Estimates, from a fitted model

# ML-estimated bandgap [electronvolts]; ML-estimated bulk modulus K [GPa]; ML-estimated modulus of rigidity [GPa]
K1.92Rb0.08Mn2Se2O11: 1.9 52 28
Cs2SnBr3Cl3: 3.5 10.5 5.7
lithium samarium antimonide (Li3SmSb2): 0.51 44.3 34
Cmcm P0.9Si0.1: 1.3 30.5 25
cadmium mercury aluminum telluride (Cd0.8797Hg0.0463Al0.066Te1.008): 1.4 41.0 14
rubidium mercury chloride (RbHgCl3): 3.4 26.1 10
neodymium calcium titanium sulfide (Nd2CaTi3S10): 0.9 75 36
rubidium cesium cadmium iodide (Rb0.06Cs0.94CdI3) (Pnma, no. 62): 3.2 12.7 6.3